# ML estimates for possibly hypothetical materials

With ML-r2SCAN meta-GGA, we obtain for CuPt2Mg8 in C2/m, #12 a free-carrier plasma frequency of 5.8 eV.

Calculations on nickel hopping between interstitial positions in AgNi in P4/mmm, #123 (path: the easiest) with ML-r²SCAN on a learned potential's paths yield a barrier height for migration of 0.4 eV.

Calculations on CoSeO4F in P-1, #2 with ML-r²SCAN+U yield an E_form of -1.1 eV atom⁻¹.

Calculations on GaAs0.375Sb0.625/Al0.875Ga0.125Sb on GaAs(110) with ML-HSE06+SOC (remark: this method failed a lab check) yield a band offset CBM(Al0.875Ga0.125Sb) − CBM(GaAs0.375Sb0.625) of -0.2 eV.

Calculations on orthorhombic PbBr2(001) covered by hexagonal AuSn(10-10) with ML-r²SCAN+rVV10 (remark: this method failed a lab check) yield an interface separation energy of 0.4 J/m².

Calculations on bilayer Mn3S4 with ML-r²SCAN+rVV10 (remark: this method failed a lab check) yield a separation work of 0.43 J/m².

Calculations on a TaNi3 contact to InAs(110) with ML-r2SCAN meta-GGA yield an interfacial energy of 1.0 J/m².

Calculations on the hexagonal YSi2(10-11)/hexagonal Sr3GaN3(0001) contact with ML-r²SCAN+rVV10 with HSE06 band edges (remark: this method failed a lab check) yield a barrier height ΦBn of -0.5 eV.